These calculated values have been blurred a little, so none is exact.

For the migration energy along [0 1 0] for N(i) diffusion in InGaZnO4 (P2/m, ordered crystalline, triply positive), the approximate DFT-r2SCAN value is 1.27 eV.
Applied to vacancy-assisted diffusion of substitutional indium on carbon sites in C (Fd-3m, diamond-cubic, singly positive) (remark: At the highest saddle the closed shell isn't the lowest electronic state), approximate DFT-HSE06 gives the three-dimensional migration energy as about 11.3 eV.
The value we adopt for the approximate DFT-HSE06 migration energy along [0 0 1] of Co(i) diffusion in HfSiO4 (I41/amd, zircon-type, singly positive, unpaired electrons: 2) (remark: By the program's test, r2SCAN's top is a crossing of two electronic states, and not a smooth saddle) is about 0.98 eV.
What does approximate DFT-r2SCAN give for the migration energy along [0 0 1] of vacancy-assisted diffusion of substitutional scandium on zirconium sites in ZrO2 (P21/c, monoclinic, net charge -5) (remark: The guest and the vacancy have formal charges of one sign, so they may repel, and be kept together only by the definition)? 2.41 eV.
If approximate DFT-HSE06 is used for In(i) diffusion in Y2O3 (Ia-3, bixbyite, singly positive), the resulting three-dimensional migration energy is 0.82 eV.
For vacancy-assisted diffusion of substitutional beryllium on calcium sites in CaF2 (Fm-3m, fluorite-type, doubly negative), approximate DFT-HSE06 gives the three-dimensional migration energy as about 1.58 eV.
For Pd(i) diffusion in In2O3 (Ia-3, bixbyite, doubly positive, unpaired electrons: 2) (remark: The lowest form's or the saddle's largest moves, in the smaller cell and then in HSE06, add up to over 0.8 Å, so HSE06's value is less sure; If the spin changes on the way, to 0 unpaired electrons, the barrier in r2SCAN could be as low as 1.35 eV; If the spin changes on the way, to 0 unpaired electrons, the barrier in HSE06 could be as low as 1.25 eV), we find the approximate DFT-r2SCAN three-dimensional migration energy to be about 1.54 eV.
[approximate DFT-r2SCAN] The migration energy along [0 0 1] for Fe(i) diffusion in Al2O3 (R-3c, corundum, doubly positive) (remark: At the highest saddle the closed shell isn't the lowest electronic state; If the spin changes on the way, to 4 unpaired electrons, the barrier in r2SCAN could be as low as 3.06 eV; If the spin changes on the way, to 4 unpaired electrons, the barrier in HSE06 could be as low as 2.54 eV; If the spin changes on the way, to 2 unpaired electrons, the barrier in r2SCAN in the smaller cell could be as low as 3.61 eV) is about 4.91 eV.
The approximate DFT-HSE06 functional places the migration energy along [0 0 1] for Ti migration by the interstitial mechanism in SnO2 (P42/mnm, rutile, charge +3, unpaired electrons: 1) (remark: At the lowest form or the saddle a carrier is only weakly bound, and spreads over much of the supercell) at 0.9 eV.
Within approximate DFT-r2SCAN, the three-dimensional migration energy for vacancy-assisted diffusion of substitutional tin on zinc sites in ZnTe (net charge 0) comes to 2.0 eV.
Based on approximate DFT-HSE06, the three-dimensional migration energy for vacancy-assisted diffusion of substitutional beryllium on boron sites in BAs (F-43m, zinc-blende, net charge -4) (remark: The guest and the vacancy have formal charges of one sign, so they may repel, and be kept together only by the definition; In r2SCAN a form with the empty site further from the guest, or the host further rearranged, lies up to 0.3 eV below the lowest compact form; The r2SCAN search in 216 sites also met a path whose top is at only about 3.1 eV) is estimated at 4.4 eV.
Entry for Fe migration by the vacancy mechanism in In2O3 (Ia-3, bixbyite, on In's site, paired with a vacancy of In, charge -3, unpaired electrons: 5): approximate DFT-HSE06 three-dimensional migration energy = 1.17 eV.
The entry for Cl migration by the interstitial mechanism in HfSiO4 (I41/amd, zircon-type, charge +1) (remark: The lowest form's or the saddle's largest moves, in the smaller cell and then in HSE06, add up to over 0.8 Å, so HSE06's value is less sure) records the approximate DFT-r2SCAN migration energy along [0 0 1] as 0.2 eV.
